A fitted model's guesses

[ML-hybrid DFT (HSE06)] GdFeAl22Ge6O48 in P1: predicted band gap = 4.26 eV
[ML-HSE06+D3] PbZrS3 in Pnma: predicted band gap = 1.81 eV
[ML-hybrid DFT (HSE06)] BaSrNiF6 in P-31c: predicted band gap = 6.55 eV
[ML-hybrid DFT (HSE06)] Sc5Al3B in P63/mcm: predicted band gap = 0.00 eV
[ML-hybrid DFT (HSE06)] Al(OH)3 in R-3: predicted band gap = 7.77 eV
[ML-hybrid DFT (HSE06)] Ba6O5 in P4/mmm: predicted band gap = 0.00 eV
[ML-HSE06 with spin-orbit coupling] CsAg3Se2 in C2/m: predicted band gap = 0.83 eV
[ML-hybrid DFT (HSE06)] CsAu5Se3 in Pmma: predicted band gap = 1.14 eV